Neural-network predictions for real and hypothetical materials (not first-principles results).

When tetragonal FS2Tl5 (space group I4/mcm) is calculated with ML-r2SCAN and r2SCAN+rVV10, the high-frequency dielectric constant is 10.2.
We ran ML-r2SCAN+rVV10 on GeO2(100) (rutile structure) with an Au(001) overlayer (remark: this method failed a lab check) and found that its work of separation is 0.49 J/m^2.
When ThO2(111) (fluorite type) with a Sr(001) overlayer is calculated with ML-r2SCAN+rVV10 (remark: this method failed a lab check), the work of separation is 0.56 J/m^2.
We ran ML-r2SCAN+rVV10 with HSE06 band edges on the tetragonal Ba2SnO4(001)/cubic SiGe(110) heterojunction and found that its hole barrier from the film into the substrate is -2.80 eV.
We ran ML-r2SCAN on the (1 0 -1) surface plane of monoclinic O3SiSr (space group C2/c) (from the bulk band edges) and found that its valence band maximum below the vacuum level is 7.30 eV.
When rhombohedral N4TaZr3 (space group R-3m) is calculated with ML-r2SCAN, the estimated bandgap is 0.00 eV.
We ran ML-r2SCAN on the MgCu2–AlN(10-10) interface and found that its areal energy density of the interface is 1.84 J/m^2.
When tetragonal MgNa16Sn8Sr7Te32 (space group I-42m) is calculated with ML-r2SCANh, the enthalpy of formation is -1.04 eV/atom.
We ran an ML model of a learned potential on As0.46Se0.44Si0.1 glass and found that its mass density (ρ) is 3.94 g/cc.
We ran ML-r2SCAN+rVV10 on tetragonal BiCaNSr2 (space group P4/mmm) and found that its mh is 0.269 mₑ.
When an In0.375Al0.4375Ga0.1875P/Zn0.375Mg0.625S0.875Se0.125 heterostructure on GaAs(001) is calculated with ML-HSE06 + spin-orbit coupling (remark: this method failed a lab check), the hole barrier from the first layer into the second layer is 1.31 eV.
We ran ML-r2SCAN with HSE06's shift on Se0.6As0.32Sb0.08 glass (remark: a learned potential made the glass; this method failed a lab check) and found that its estimated Eg (Tauc) is 1.51 eV.
We ran ML-r2SCAN+rVV10 on orthorhombic Cd3Na13 (space group Amm2) and found that its estimated bandgap is 0.00 eV.
When amorphous N53Ti47 oxide is calculated with ML-r2SCAN+rVV10 (remark: a learned potential made the glass), the Young's modulus (Y) is 61 GPa.
When Si on As's site in CdSiAs2 (space group I-42d) (in the growth that favours it most) is calculated with ML-r2SCAN with HSE06 band edges (remark: further charges may be stable), the E_form (EF at midgap) is 0.83 eV.
We ran ML-r2SCAN on rhombohedral LaSiZn2 (space group R-3m) and found that its room-temperature resistivity is 35.4 μΩ·cm.
We ran ML-r2SCAN on trigonal BeLa4O15Ti4 (space group P-3) and found that its shear modulus of elasticity is 85 GPa.
When As0.36Se0.31Ga0.28Sn0.05 glass is calculated with ML-r2SCAN (remark: a learned potential made the glass), the εs is 15.7.
We ran ML-r2SCAN on the (105) surface of BaCaO2 (space group I41/amd) (from the bulk band edges) and found that its valence band maximum below the vacuum level is 3.22 eV.
When In0.44Se0.36Te0.2 glass is calculated with ML-r2SCAN+rVV10 (remark: a learned potential made the glass), the mass density (ρ) is 5.67 g/cc.
We ran ML-r2SCAN+rVV10 with HSE06 band edges on Pnma CaH2(011) on P21/c Ba2TiO4(10-1) and found that its hole barrier from the film into the substrate is 1.55 eV.
When the nitrogen vacancy in triclinic Ba2Be4Ca2N6Sr (space group P-1) is calculated with ML-HSE06 (remark: further charges may be stable), the trap level Et − Ev (+/0) is 2.36 eV.
We ran ML-HSE06 on amorphous Ta44Al31Y25 oxynitride with 20% N (remark: a learned potential made the glass) and found that its estimated bandgap with tail states is 3.93 eV.
When Zr0.65W0.35 glass is calculated with ML-r2SCAN (remark: a learned potential made the glass), the mass density (ρ) is 9.95 g/cc.